# Output of a DFT surrogate for possibly hypothetical materials (not calculations)

ML-HSE06 predicts that YBr2·4H2O [#14] has an estimated band gap of 5.71 eV.

ML-r2SCAN, quasi-harmonic to first order gives SrHgO2 [#166] a r²SCAN orientation-averaged coefficient of linear thermal expansion at 300 K of 8.0 ×10⁻⁶ K⁻¹.

ML-r²SCAN predicts that amorphous Si59Y28Al13 oxynitride with 20% N (remark: a learned potential made the glass) has a total dielectric constant (electronic + ionic) of 9.4.

ML-r²SCAN predicts that KLiZnH4 [#173] has an effective mass of electrons of 0.92 m0.

ML-r2SCAN on a learned potential's paths gives v_Si migration in La3CuSi8Ir3Rh [#8] (path: the easiest) a migration barrier of 1.43 eV.

ML-r2SCAN+rVV10 gives a (10-17) slab of MgCdS2 [#160] an ionization energy of 6.29 eV.

ML-r2SCAN+rVV10 gives amorphous Ge0.31Si0.57Te0.12 (remark: a learned potential made the glass) an elastic modulus (E) of 80 GPa.

ML-HSE06 predicts that S incorporated on the N sublattice in AlN (aluminum nitride) [#186] (remark: further charges may be stable) has an E(+/0) - E_VBM of 5.35 eV.

ML-r2SCAN+rVV10 gives a bilayer of ZrVO4 (remark: this method failed a lab check) an interlayer separation energy of 0.468 J/m^2.

ML-HSE06 predicts that CaNiPo2O8 [#65] has an estimated band gap of 0.49 eV.

ML-r²SCAN predicts that amorphous Ta0.87Hf0.13O2.43 (remark: a learned potential made the glass) has a total dielectric constant (electronic + ionic) of 18.8.

ML-r²SCAN predicts that a (100) slab of NdNi2Sn2 [#139] has a surface energy of 1.13 J/m^2.

ML-r2SCAN+rVV10 gives KAg2TaSe4 [#8] an effective mass of electrons of 1.34 m0.

ML-r²SCAN predicts that YNbPt6 [#122] has a plasma frequency of 2.86 eV.

ML-r2SCAN+rVV10 predicts that amorphous Y0.67Ti0.33O1.665 (remark: a learned potential made the glass) has a mass density (ρ) of 4.83 g cm⁻³.

ML-r2SCAN+rVV10 with HSE06 band edges gives interstitial Te in Eu3TeSe2 [P3m1] (in the growth that favours it most) (remark: further charges may be stable) an energy of defect formation with the Fermi level at the gap centre of 2.19 eV.

ML-r2SCAN+rVV10 gives the (100) surface of Cu5Ge2Te7 [C2] an E_vac − EF of 5.02 eV.

ML-r2SCAN+rVV10 with HSE06 band edges predicts that a SrAg5 (11-21) contact on SnO2 (100), coincidence cell 2 (remark: this method failed a lab check) has an Ec − EF at the interface of -0.42 eV.

ML-HSE06 predicts that Ca2Mg2SiGe3O12 [C2] has a high-frequency dielectric constant ε∞ of 3.05.

ML-r2SCAN+rVV10 predicts that amorphous Ti0.65Zr0.26Nb0.09O2.045 (remark: a learned potential made the glass) has a mass density (ρ) of 4.47 g cm⁻³.

ML-r2SCAN+rVV10 with HSE06 band edges gives Ni incorporated on the Mg sublattice in Y2MgSe4 spinel (remark: further charges may be stable) an E(+/0) - E_VBM of 0.28 eV.

ML-HSE06 predicts that a (210) slab of NaH2PO2 [#62] (from the bulk band edges) has an ionization energy of 7.66 eV.

ML-HSE06 predicts that Fe2TaPO8 [I-4m2] has an estimated band gap of 3.39 eV.

ML-HSE06 predicts that a (110) slab of Mn2V2O7 (manganese pyrovanadate) [#2] (from the bulk band edges) has an ionization energy of 6.94 eV.

ML-r²SCAN gives Ni14BPdPt10Au2 [#63] a formation energy of -0.06 eV atom⁻¹.

ML-r2SCAN+rVV10 gives amorphous Ge0.19Sb0.18Te0.52Se0.11 (remark: a learned potential made the glass) a mass density (ρ) of 5.50 g cm⁻³.

ML-r²SCAN predicts that a dilute Cu solute in Sn (tin) [#141] has an enthalpy of solution from the pure element of 0.75 eV.

ML-r²SCAN gives a (111) slab of Nb2MnFe [#225] a surface energy of 2.63 J/m^2.

an ML model of the study of a defect (r2SCAN, against HSE06's band edges) gives Ag on Lu's site in Lu2(SeO3)2(SeO4) [C2/c] (remark: further charges may be stable) a ΔEf of the defect at midgap under optimal growth conditions for its formation of 0.84 eV.

ML-r2SCAN+U predicts that SrMgV2OF9 [P2/m] has an effective mass of electrons of 20.0 m0.

an ML model of a dielectric-dependent hybrid+SOC gives the SrTi0.5Hf0.5O3–BiYO3 heterointerface on PbHf0.25Sn0.75O3(001) (remark: this method failed a lab check) a conduction band offset (second layer relative to the first layer) of 0.17 eV.

ML-r2SCAN+rVV10 predicts that monolayer arsenene on Pb(111) has a work per unit area to rigidly separate the interface of 0.41 J/m^2.